Estimates, from a fitted model

# ML-estimated thermal conductivity [W/(m K)]; ML-estimated formation enthalpy [eV/atom]; ML-estimated modulus of compression [GPa]
orthorhombic cesium silver chloride (CsAg2Cl3) (Pnma), 0.180 -1.19 15
holmium ruthenium rhodium antimonide (Ho6Ru0.97Rh0.03Sb2), 2.51 -0.76 68
CoOs3, 54 0.03 350
BaPr2Se4, 1.05 -2.25 55
cesium telluride (Cs2Te3), 0.59 -0.86 13
rhombohedral scandium terbium telluride (ScTbTe3) (R-3c), 1.04 -1.51 48
Sn2GeS4, 1.08 -0.45 22
LaFe4Pt12, 14.4 -0.38 210
GaPPbSe4, 0.73 -0.44 28
Sr4PtIr intermetallic, 3.72 -0.41 36
tetragonal rubidium copper oxide (RbCu4O3) (P4/mmm), 1.56 -0.84 39
cubic bismuth lead oxide (Bi2Pb2O7) (Fd-3m), 1.71 -1.12 140
thallium sodium silver telluride (TlNa4.95Ag4.05Te5), 0.368 -0.60 28
sodium silver chloride (Na0.15Ag0.85Cl), 0.368 -0.84 37
Yb1.54Sc0.46Ge2O7, 3.45 -2.86 150
ClH4H2BiO4, 0.90 -1.02 27
lithium yttrium lutetium fluoride (LiY0.6Lu0.4F4), 4.26 -4.05 80
Co6Si4Te13, 1.73 -0.23 41
cubic zirconium hafnium nickel antimonide (Zr0.3Hf0.7NiSb) (F-43m), 10.3 -0.72 130
magnesium zinc cobalt oxide (MgZn1.6Co0.4O3), 6.3 -2.16 140
Na3CoSi2O7, 2.29 -2.49 76
sodium potassium iron antimonide (Na0.92K0.08Fe4Sb12), 1.72 -0.12 90
trigonal Rb3Bi2I6Cl3 (P-3m1), 0.245 -1.15 14
thallium lithium fluoride (Tl0.6Li0.4F), 0.91 -2.25 32
BaPbCl6, 0.66 -1.64 24
SnGeTe3, 1.22 -0.19 28
PbSiO4, 7.3 -1.94 90
thallium rubidium oxide (Tl1.8Rb0.2O3), 2.45 -0.89 140
barium hafnium sulfide (Ba3Hf2S7), 0.96 -2.14 69
Ba2Ag4Sn3Te8Se, 0.316 -0.61 29
barium strontium tin oxide (Ba0.09Sr0.91SnO3), 3.56 -2.61 170
CuZnS2, 10.3 -0.62 80